Calculated results with some random noise added

Within approximate HSE06, C on O's site next to interstitial H in α-quartz SiO2 (P3221) is found to have a binding energy of the complex for neutral pair from neutral constituents (positive = bound) of 5.16 eV.
Within approximate HSE06, Na on Zn's site next to S on O's site in wurtzite ZnO (P63mc) (remark: a level of Na_Zn may be missing) is found to have a binding energy of the complex for neutral pair from neutral constituents (positive = bound) of 0.22 eV.
B migration by the interstitial mechanism in HfZrO4 (Pc) (ordered ferroelectric, charge +3) was studied in approximate r2SCAN, where its migration barrier E_m in the [1 0 0] direction equals 0.64 eV.
Al-site Hf paired with Al-site Y in α-Al2O3 was studied in approximate HSE06 (remark: some electrons of Hf_Al–Y_Al(-2) may be the host's own; some electrons of Hf_Al(-2) may be the host's own), where its binding energy of the complex for (Hf_Al–Y_Al)′′ formed from Hf_Al′′ + Y_Al^× (positive = bound) equals 1.05 eV.
N-site C paired with Ga-site Mg in wurtzite GaN was studied in approximate HSE06, where its (2+/-) transition level above the valence band equals 1.06 eV.
La hopping between interstitial positions in bulk 2H-MoS2 (P63/mmc) (triply positive) was studied in approximate r2SCAN (remark: r2SCAN's barrier changed by -0.38 eV from the smaller supercell to the larger, so it may not be converged in the cell's size), where its migration energy for two-dimensional diffusion in the (0 0 1) plane equals 1.64 eV.
Within approximate HSE06, La-site Y paired with a missing O atom in hexagonal La2O3 is found to have a (+/0) donor level below the conduction band of 0.67 eV.
O-site S paired with F at an interstitial site in monoclinic HfO2 was studied in approximate HSE06 (remark: S_O–F_i can rearrange into a lower defect; the host may rearrange around F_i(0); F_i can rearrange into a lower defect), where its binding energy of the complex for neutral pair from neutral constituents (positive = bound) equals 1.46 eV.